ML estimates for possibly hypothetical materials

When a-Al₂₄Te₁₄Se₆₂ is calculated with ML-r2SCAN+rVV10 (remark: a learned potential made the glass), the modulus of elasticity in tension is 22.9 GPa. We ran ML-r2SCAN+rVV10 on Y₃AsS₆ in P4₃32, no. 212 (at T = 300 K) and found that its κ_lat without phonon-isotope scattering is 1.47 W m⁻¹ K⁻¹. We ran ML-r2SCAN with HSE06's shift on a-Ta₃₈Te₆₂ (remark: a learned potential made the glass; this method failed a lab check) and found that its predicted optical band gap E_g from the Tauc plot is 1.53 eV. We ran ML-r2SCAN meta-GGA on (Ac,Rb)O_x-inserted amorphous SiO₂/HfO₂ (inserted cations: 75% Ac, 25% Rb) (remark: a learned potential made the glass; this method failed a lab check; the HfO2 is largely crystalline) and found that its ΔV_th is -0.961 V.